Hg5Sn (space group R32) was studied in ML-r2SCAN, where its reflectance at a wavelength of 550 nm equals 72.9 %.
Within ML-r2SCAN, cubic Rh6Ga2P (space group Fm-3m, cubic) is found to have a reflectance at a wavelength of 550 nm of 60.6 %.
Within ML-r2SCAN, hexagonal Er6Cd3Cu5IrAu (space group P-6m2, hexagonal) is found to have a reflectance at a wavelength of 550 nm of 54.2 %.
Within ML-r2SCAN, V2Fe3In (space group P63/mmc) is found to have a reflectance at a wavelength of 550 nm of 54.0 %.
Within ML-r2SCAN, Nb8Cu4Ir15Rh5 (space group C2) is found to have a reflectance at a wavelength of 550 nm of 59.6 %.
orthorhombic YGaSn (space group Amm2, orthorhombic) was studied in ML-r2SCAN, where its reflectance at a wavelength of 550 nm equals 57.9 %.
Within ML-r2SCAN, tetragonal Ni3Sb2 (space group P-42_1m, tetragonal) is found to have a reflectance at a wavelength of 550 nm of 52.0 %.
tetragonal Y5Lu4ZnPd3Rh4 (space group I4mm, tetragonal) was studied in ML-r2SCAN, where its reflectance at a wavelength of 550 nm equals 46.7 %.
Within ML-r2SCAN, tetragonal Mn2RuCr (space group P4/mmm, tetragonal) is found to have a reflectance at a wavelength of 550 nm of 51.6 %.
monoclinic Be8Sn (space group Cm, monoclinic) was studied in ML-r2SCAN, where its reflectance at a wavelength of 550 nm equals 57.3 %.
monoclinic Y2NbNi7Pt11 (space group C2/m, monoclinic) was studied in ML-r2SCAN, where its reflectance at a wavelength of 550 nm equals 60.3 %.
orthorhombic CaSc5Ag6 (space group Immm, orthorhombic) was studied in ML-r2SCAN, where its reflectance at a wavelength of 550 nm equals 37.6 %.